# Approximate values from a learned model for real and hypothetical materials (not simulated directly)

With ML-r²SCAN+U, we obtain for NiMnSc2O6 (P21/c) a vibrational free energy (1000 K) of -181 meV/atom.

With ML-r²SCAN+rVV10, we obtain for Na2S6Th (No. 137) a vibrational free energy (1000 K) of -377 meV/atom.

Calculations on Ba2O6PrV (No. 36) with ML-r2SCAN yield a vibrational free energy (1000 K) of -300 meV/atom.

Calculations on BaFe2GdO5 (No. 51) with ML-r²SCAN+U yield a vibrational free energy (1000 K) of -279 meV/atom.

Calculations on Sr3(BO3)As (P63/mmc) with ML-r2SCAN yield a vibrational free energy (1000 K) of -281 meV/atom.

Calculations on Ir3Pd (No. 221) with ML-r2SCAN yield a vibrational free energy (1000 K) of -430 meV/atom.

With ML-r2SCAN, we obtain for Zn2MnSe3 (Cc) a vibrational free energy (1000 K) of -427 meV/atom.

With ML-r2SCAN, we obtain for CoGeV (No. 216) a vibrational free energy (1000 K) of -286 meV/atom.

Calculations on Ge6MoO12W (No. 148) with ML-r²SCAN+U yield a vibrational free energy (1000 K) of -241 meV/atom.

Calculations on Cu3WTe2Se2 (P-1) with ML-r²SCAN+rVV10 yield a vibrational free energy (1000 K) of -444 meV/atom.

With ML-r2SCAN, we obtain for RhBi (P-3m1) a vibrational free energy (1000 K) of -507 meV/atom.

With ML-r2SCAN, we obtain for CaLa2O6Rh (No. 14) a vibrational free energy (1000 K) of -258 meV/atom.